# Neural-network predictions for materials that may not exist (not simulated directly)

ML-r2SCAN with HSE06 band edges run on Zr2Si on In2AsP(001) (remark: this method failed a lab check) finished: electron barrier = -0.04 eV
ML-r2SCAN with HSE06 band edges run on PtSn on N-terminated diamond(001) (remark: this method failed a lab check) finished: electron barrier = 3.32 eV
ML-r2SCAN with HSE06 band edges run on Pd2Ga contact on H-terminated diamond(001) (remark: this method failed a lab check) finished: electron barrier = 4.91 eV
ML-r2SCAN with HSE06 band edges run on ZrPd3 contact on CdS(000-1) (remark: this method failed a lab check) finished: electron barrier = 0.42 eV
ML-r2SCAN with HSE06 band edges run on NiSi2 contact on H-terminated diamond(001) (remark: this method failed a lab check) finished: electron barrier = 4.91 eV
ML-r2SCAN with HSE06 band edges run on Zr2Ga on diamond(111) (remark: this method failed a lab check) finished: electron barrier = 4.03 eV
ML-r2SCAN with HSE06 band edges run on RhAs on Cd2SeTe(001) (remark: this method failed a lab check) finished: electron barrier = 0.17 eV
ML-r2SCAN with HSE06 band edges run on NbSi2 contact on ZnSe(001) (remark: this method failed a lab check) finished: electron barrier = 1.12 eV